Neural-network predictions for possibly hypothetical materials (not calculations).

compound & space group & case & functional & remark & result \\
\hline
amorphous TiO$_{2}$-SiO$_{2}$-ZrO$_{2}$-La$_{2}$O$_{3}$ (28 mol% SiO$_{2}$, 10.4 mol% ZrO$_{2}$ and 3.6 mol% La$_{2}$O$_{3}$, balance TiO$_{2}$) & - & - & ML-r²SCAN+rVV10 & a learned potential made the glass & Young modulus 99 GPa \\
Ba$_{2}$Zn$_{2}$TiN$_{4}$ & P4$_{2}$/mcm, tetragonal & - & ML-r²SCAN & - & shear modulus μ 50 GPa \\
ordered RbNaSe$_{0.5}$S$_{0.5}$(103) surface & P4mm, tetragonal & - & ML-r²SCAN & - & E$_{vac}$ − E$_{VBM}$ 3.25 eV \\
NdOCl & P4/nmm & N on O's site & ML-r²SCAN with HSE06 band edges & further charges may be stable; 4f levels left out & (0/+) charge transition level above the VBM 1.99 eV \\
CaBi2NiO6 & P21/c & neutral O vacancy, O-rich & ML-r²SCAN+U & - & defect formation energy 1.46 eV \\
amorphous Ta$_{2}$O$_{5}$-La$_{2}$O$_{3}$-SiO$_{2}$ (18.9 mol% La$_{2}$O$_{3}$ and 11.3 mol% SiO$_{2}$, balance Ta$_{2}$O$_{5}$) & - & - & ML-r²SCAN & a learned potential made the glass & ΔE$_{f}$ -3.07 eV atom⁻¹ \\
Cu$_{2}$CdSiS$_{4}$ & Pmn2$_{1}$, orthorhombic & Li replacing Cu & ML-r²SCAN with HSE06 band edges & further charges may be stable & (-/0) charge transition level above the VBM 2.22 eV \\
BiScO3/PbZr0.5Ti0.5O3 on Ba0.5Sr0.5Zr0.75Sn0.25O3(001) & - & - & an ML model of a dielectric-dependent hybrid with spin–orbit coupling & this method failed a lab check & conduction band discontinuity ΔE$_{c}$ (positive if higher in the second layer) -0.01 eV \\
Y$_{2}$CdS$_{4}$(01$\bar{1}$2) surface & R$\bar{3}$m, rhombohedral & - & ML-r²SCAN+D4 & - & E$_{vac}$ − E$_{VBM}$ 5.99 eV \\
Ba$_{16}$MoTe$_{7}$O$_{40}$ & P$\bar{1}$, triclinic & - & ML-r²SCAN & - & shear modulus μ 38.5 GPa \\
LiIn$_{4}$AlSe$_{8}$ & P$\bar{4}$2m, tetragonal & at T = 300 K & ML-r²SCAN & - & lattice thermal conductivity without isotope scattering 3.7 W/(m K) \\
amorphous Te$_{36}$Ge$_{26}$As$_{23}$Si$_{15}$ & - & - & ML-r²SCAN+rVV10 & a learned potential made the glass & density 4.90 g/cm^3 \\
amorphous Co70B30 at 1.812 g/cm³ & - & - & ML-r²SCAN+rVV10 & a learned potential made the glass & Young modulus 183 GPa \\
CaRh2Bi2 & P21/m & (101) surface & ML-r²SCAN & - & specific surface energy 0.73 J/m² \\
W(110)–berlinite-structured GaPO$_{4}$(01$\bar{1}$2) interface & - & - & ML-r²SCAN+rVV10 & this method failed a lab check & work of separation W$_{sep}$ 1.83 J/m² \\
amorphous Al86Lu8Si6 oxide & - & - & ML-r²SCAN with HSE06's shift & a learned potential made the glass; this method failed a lab check & predicted Tauc optical gap 5.73 eV \\
monolayer SnS2 on Au(111) & - & - & ML-r²SCAN+rVV10 with HSE06 band edges & this method failed a lab check & electron Schottky barrier 0.17 eV \\
Mg$_{6}$Ru$_{5}$OsP$_{6}$ & Amm2, orthorhombic & - & ML-r²SCAN+rVV10 & - & heat of formation -0.65 eV atom⁻¹ \\
Sr3Ni on amorphous HfSiO4 & - & - & ML-r²SCAN & a learned potential made the glass; this method failed a lab check & gate electrode EWF 3.65 eV \\
amorphous MgO-ZnO (27 mol% ZnO, balance MgO) & - & - & ML-r²SCAN & a learned potential made the glass & ε(0) 10.4 \\
ScAsSe$_{3}$ & Pnma, orthorhombic & Sc vacancy defect, defect formation energy minimized over growth conditions & ML-r²SCAN+rVV10 with HSE06 band edges & further charges may be stable & defect formation enthalpy with the Fermi energy at midgap 1.26 eV \\
Sb2TeSe2 & R3m & interstitial O & an ML model of the study of a defect (r²SCAN+rVV10, against HSE06's band edges) & further charges may be stable & defect formation energy for a midgap Fermi level, minimized over the allowed atomic chemical potentials 1.10 eV \\
Nb$_{3}$Ga$_{6}$MoPd$_{7}$Pt$_{9}$ & C2, monoclinic & - & ML-r²SCAN & - & bulk modulus K 208 GPa \\
Os(0001)–rhombohedral trifluoride-structured AlF$_{3}$(01$\bar{1}$2) interface & - & - & ML-r²SCAN+rVV10 & this method failed a lab check & work of separation W$_{sep}$ 0.46 J/m² \\